{"compound": "Nb3Co2Ir", "space_group": "Cmmm, no. 65", "method": "ML-r²SCAN", "plasmonic quality −ε1/ε2 at 633 nm": 0.03}
{"compound": "BiAsO3", "space_group": "R3m, no. 160", "method": "ML-r²SCAN+rVV10", "highest longitudinal phonon frequency at gamma [cm-1]": 771}